Estimated by a model fitted to DFT

Within ML-predicted r²SCAN+rVV10, tetragonal TiAl(001) deposited on orthorhombic MoO3(100) (remark: this method failed a lab check: work of separation) is found to have a work of separation per unit area of 4.7 J/m2. Within ML-predicted r²SCAN+rVV10, orthorhombic Ti6Ge5(010) deposited on W(100) (Pm-3n) is found to have a work of separation per unit area of 4.4 J/m2. Within ML-predicted r²SCAN+rVV10, hexagonal MgB2(0001) deposited on orthorhombic FeAs2(001) (remark: this method failed a lab check: work of separation) is found to have a work of separation per unit area of 3.3 J/m2. Im-3m W(100) on Fd-3m LaNi2(100) was studied in ML-predicted r²SCAN+rVV10, where its work of separation per unit area equals 4.1 J/m2. Within ML-predicted r²SCAN+rVV10, cubic ErSb(100) deposited on rhombohedral Ni3Se2(11-20) is found to have a work of separation per unit area of 2 J/m2. Within ML-predicted r²SCAN+rVV10, cubic SiC2N4(111) deposited on trigonal BaMg2Sb2(0001) is found to have a work of separation per unit area of 1.1 J/m2. cubic NbN(100) deposited on tetragonal ZrSiS(001) was studied in ML-predicted r²SCAN+rVV10, where its work of separation per unit area equals 1.3 J/m2. Fd-3m SrPd2(111) on Ibam SiS2(100) was studied in ML-predicted r²SCAN+rVV10 (remark: this method failed a lab check: work of separation), where its work of separation per unit area equals 0.8 J/m2. hexagonal NbSi2(0001) deposited on cubic Nb3Au(111) was studied in ML-predicted r²SCAN+rVV10, where its work of separation per unit area equals 3.7 J/m2. Within ML-predicted r²SCAN+rVV10, Pnma PdSi(111) on Fm-3m VN(100) is found to have a work of separation per unit area of 1.4 J/m2. cubic LaRu2(110) deposited on cubic PrMg2(110) was studied in ML-predicted r²SCAN+rVV10, where its work of separation per unit area equals 3.3 J/m2. Within ML-predicted r²SCAN+rVV10, cubic FeRh(110) deposited on hexagonal Y5Si3(0001) is found to have a work of separation per unit area of 2.8 J/m2. trigonal Ta2C(10-10) deposited on orthorhombic TiSi(210) was studied in ML-predicted r²SCAN+rVV10, where its work of separation per unit area equals 4.9 J/m2. rhombohedral PdCoO2(0001) deposited on cubic MgPd(111) was studied in ML-predicted r²SCAN+rVV10, where its work of separation per unit area equals 3.7 J/m2. Within ML-predicted r²SCAN+rVV10, cubic DyH2(111) deposited on hexagonal WC(10-11) is found to have a work of separation per unit area of 2.7 J/m2. Within ML-predicted r²SCAN+rVV10, tetragonal CoPt(001) deposited on cubic LaRh2(110) is found to have a work of separation per unit area of 3.9 J/m2. Within ML-predicted r²SCAN+rVV10, cubic PrHg(111) deposited on tetragonal Ba2ZnN2(110) (remark: this method failed a lab check: work of separation) is found to have a work of separation per unit area of 1.4 J/m2. Within ML-predicted r²SCAN+rVV10, orthorhombic V2B3(010) deposited on cubic LiTl(100) is found to have a work of separation per unit area of 2.3 J/m2. tetragonal ZrSiS(001) deposited on cubic Gd2Ti2O7(100) was studied in ML-predicted r²SCAN+rVV10 (remark: this method failed a lab check: work of separation), where its work of separation per unit area equals 1.1 J/m2. tetragonal MnAl(001) deposited on monoclinic Y2Si2O7(110) was studied in ML-predicted r²SCAN+rVV10 (remark: this method failed a lab check: work of separation), where its work of separation per unit area equals 1.2 J/m2. tetragonal KAgO(101) deposited on orthorhombic BiNbO4(010) was studied in ML-predicted r²SCAN+rVV10, where its work of separation per unit area equals 0.8 J/m2. cubic Co2FeSi(110) deposited on hexagonal WS2(0001) was studied in ML-predicted r²SCAN+rVV10 (remark: this method failed a lab check: work of separation), where its work of separation per unit area equals 0.9 J/m2. cubic TbMg(110) deposited on tetragonal In2S3(001) was studied in ML-predicted r²SCAN+rVV10 (remark: this method failed a lab check: work of separation), where its work of separation per unit area equals 2.2 J/m2. Within ML-predicted r²SCAN+rVV10, I4/mcm CuAl2(211) on Pa-3 PdAs2(100) is found to have a work of separation per unit area of 1.9 J/m2.